A machine-learned model estimated all of the following values to approximate the stated functional; they are not calculations or measurements. Some random noise has been added.

In this work, the binding energy (positive if they attract) (between neutral defects) for the complex formed by substitutional hydrogen on the nitrogen site and substitutional iron on the silicon site in beta-silicon nitride at the estimated hybrid DFT (HSE06) level is about 3.0 eV.
The segregation energy (negative when the best interface site is more stable than a site inside the semiconductor) for the Ta interstitial placed at the W5Si3-on-Si (111) interface (remark: an idealized interface), according to estimated DFT (r2SCAN), is -3.22 eV.
In estimated hybrid DFT (HSE06), the binding energy of the complex (positive = bound) for neutral defects associated with a substitutional Bi impurity at the Ge site paired with Mn in an interstitial position in zinc blende Si0.5Ge0.5 (No. 216, ordered alloy) is 0.1 eV.
Next is Sb occupying one Si site at the plane of contact between Rh2Ge (Co2Si type) and Si (100) (remark: an idealized interface), where estimated DFT (r2SCAN) puts the energy of segregation (dopant at the optimal interface site minus dopant in the semiconductor) at -1.49 eV.
In the case of the gold–sulfur complex (Au(i)–S(O)) in B4 zinc oxide, the binding energy of the complex (neutral defects, energy cost of separating the pair) from estimated hybrid DFT (HSE06) is -0.15 eV.
Applied to a layer of Sb (0001) on a substrate of tugarinovite-structured MoO2 (010) with a sheet density of 2.8e14 F atoms per cm² sandwiched between them (remark: this method has passed no lab check, and failed one on pairs that react), estimated r²SCAN+rVV10 gives the relaxed adhesion energy (work per area to split the interface, minimized over which surface keeps the impurity) as about 0.4 J/m2.
The estimated DFT (r2SCAN) result for the separation energy per unit area (after relaxation, impurity kept on the side that minimizes the energy) of the Os (0001)/anti-CdI2-structured Ta2C (01-12) junction incorporating O at 12.1 atoms per nm² (remark: not checked against measurements) is 0.3 J/m2.
Entry for Ru (0001)/Ti-terminated tetragonal perovskite-structured PbTiO3 (100) with 2.3e14 C atoms per square centimetre between film and substrate (remark: not checked against measurements): estimated DFT (r2SCAN) relaxed work of adhesion = about 0.97 J/m2.
